Surrogate-model predictions

compound; space group; case; functional; remark; result
C; Fd-3m; Cl on C's site next to interstitial H; ML-HSE06; shallow levels aren't counted; transition level above valence band (+1/0) 3.37 eV
cubic gallium monoarsenide; -; P-Ga pair (P_As–Ga_As); ML-predicted HSE06; shallow levels aren't counted; transition level above valence band (+1/0) 0.14 eV
4H-carborundum; -; Y-S pair (Y_Si–S_Si); ML-estimated HSE06; shallow levels aren't counted; transition level above valence band (+2/+1) 0.02 eV
monoclinic zirconium(IV) oxide; -; Be-Be pair (Be_Zr–Be_Zr); estimated HSE06; -; binding energy (positive if they attract) (Be_Zr(-2) + Be_Zr(-2) → Be_Zr–Be_Zr(-4)) -0.31 eV
diamond cubic elemental silicon; Fd-3m; Na-Fe pair (Na_i–Fe_i); surrogate HSE06; shallow levels aren't counted; transition level above valence band (+2/+1) 0.33 eV
hafnium(IV) oxide; Pca21; N-Lu pair (N_O–Lu_Hf); estimated HSE06; -; binding energy (positive if they attract) (Fermi level at the conduction band's bottom) -0.39 eV
zinc-blende ZnTe; F-43m; C_i migration, q = -1; ML-estimated r²SCAN; -; migration barrier 0.6 eV
bromellite (beryllium monoxide); -; vacancy-I pair (V_Be–I_O); ML-HSE06; shallow levels aren't counted; transition level above valence band (+2/+1) 1.21 eV